| Crystal | Method | Remark | φ_Bn [eV] |
|---|---|---|---|
| thorium monoselenide (100)/CaMgC₂O₆ (21-34) Schottky contact | ML-r2SCAN+rVV10 with HSE06 band edges | this method failed a lab check | 1.36 |
| Ti₃AlC (100)/calcium chromate (110) Schottky contact | ML-r2SCAN+rVV10 with HSE06 band edges | this method failed a lab check | 0.30 |
| P63/mmc Ti2AlN(0001) on I4/mmm Er2O2S(101) | ML-r2SCAN+rVV10 with HSE06 band edges | this method failed a lab check; 4f levels left out | 0.47 |
| osmium (0001)/Bi₂OS₂ (001) Schottky contact | ML-r2SCAN+rVV10 with HSE06 band edges | this method failed a lab check | -0.40 |
| P6/mmm LaGa2(10-11) on I-42d AgGaSe2(101) | ML-r2SCAN+rVV10 with HSE06 band edges | this method failed a lab check | 0.10 |
| Pm-3m Ni3Si(110) on P42/mnm MgSb2O6(100) | ML-r2SCAN+rVV10 with HSE06 band edges | this method failed a lab check | 0.13 |
| dysprosium (10-10)/magnesium sulfide (100) Schottky contact | ML-r2SCAN+rVV10 with HSE06 band edges | this method failed a lab check; 4f levels left out | 0.53 |
| trinickel phosphide (100)/scandium(III) telluride (001) Schottky contact | ML-r2SCAN+rVV10 with HSE06 band edges | this method failed a lab check | 0.27 |
| copper (100)/titanium dioxide (101) (I4₁/amd) Schottky contact | ML-r2SCAN+rVV10 with HSE06 band edges | this method failed a lab check | 0.12 |
| Zr₃Si (100)/indium vanadate (001) Schottky contact | ML-r2SCAN+rVV10 with HSE06 band edges | this method failed a lab check | 0.73 |
| tantalum hemicarbide (0001)/lanthanum oxysulfide (0001) Schottky contact | ML-r2SCAN+rVV10 with HSE06 band edges | this method failed a lab check | 0.73 |
| tantalum disilicide (10-10)/hexagonal silicon nitride (10-10) Schottky contact | ML-r2SCAN+rVV10 with HSE06 band edges | this method failed a lab check | 3.36 |
| I41md TaP(101) on P63/mmc InGaO3(10-12) | ML-r2SCAN+rVV10 with HSE06 band edges | this method failed a lab check | -0.21 |
| strontium (10-10)/boron arsenide (110) Schottky contact | ML-r2SCAN+rVV10 with HSE06 band edges | this method failed a lab check | 1.28 |
| silver (110)/barium fluoride (111) Schottky contact | ML-r2SCAN+rVV10 with HSE06 band edges | this method failed a lab check | 3.12 |
| scandium trialuminide (111)/cubic zirconia (111) Schottky contact | ML-r2SCAN+rVV10 with HSE06 band edges | this method failed a lab check | 0.95 |
| I4/mmm In(001) on P-1 HfZrO4(101) [baddeleyite (-101)] | ML-r2SCAN+rVV10 with HSE06 band edges | this method failed a lab check | 1.42 |
| iridium oxide (101)/Ga₂AsP (001) [zincblende (100)] Schottky contact | ML-r2SCAN+rVV10 with HSE06 band edges | this method failed a lab check | 1.29 |
| nickel monosilicide (111)/strontium sulfide (100) Schottky contact | ML-r2SCAN+rVV10 with HSE06 band edges | this method failed a lab check | 1.10 |
| C2/m TaSb2(001) on Pca21 HfO2(210), fit 2 | ML-r2SCAN+rVV10 with HSE06 band edges | this method failed a lab check | 1.66 |
| Pnma PtGe(101) on P63mc CdS(10-10) | ML-r2SCAN+rVV10 with HSE06 band edges | this method failed a lab check | 0.55 |
| Nb₃Al₂C (100)/sodium chloride (100) Schottky contact | ML-r2SCAN+rVV10 with HSE06 band edges | this method failed a lab check | 1.65 |
| nickel ditelluride (0001)/AgCu₂PS₄ (010) Schottky contact | ML-r2SCAN+rVV10 with HSE06 band edges | this method failed a lab check | 1.53 |
| Y₄C₅ (010)/rhombohedral barium titanate (11-20) Schottky contact | ML-r2SCAN+rVV10 with HSE06 band edges | this method failed a lab check | 0.27 |
| gold (111)/tantalum pentoxide (110) Schottky contact | ML-r2SCAN+rVV10 with HSE06 band edges | this method failed a lab check | 2.44 |
| ScNi₂ (111)/YAG (100) Schottky contact, fit 3 | ML-r2SCAN+rVV10 with HSE06 band edges | this method failed a lab check | 1.31 |
| potassium (110)/BaAgP (11-20) Schottky contact, fit 2 | ML-r2SCAN+rVV10 with HSE06 band edges | this method failed a lab check | 0.22 |
| vanadium (110)/rubidium germanium iodide (110) Schottky contact | ML-r2SCAN+rVV10 with HSE06 band edges | this method failed a lab check | 0.62 |
| Ir₃Si₄ (100)/germanium (100) Schottky contact, fit 3 | ML-r2SCAN+rVV10 with HSE06 band edges | this method failed a lab check | 0.72 |
| Cu₃Al (100)/orthorhombic calcium stannate (001) Schottky contact | ML-r2SCAN+rVV10 with HSE06 band edges | this method failed a lab check | 0.45 |
| LuPd (110)/BaCu₂S₂ (001) Schottky contact, fit 2 | ML-r2SCAN+rVV10 with HSE06 band edges | this method failed a lab check | 1.06 |
| niobium monoboride (001)/SrZn₂P₂ (0001) Schottky contact, fit 2 | ML-r2SCAN+rVV10 with HSE06 band edges | this method failed a lab check | 0.59 |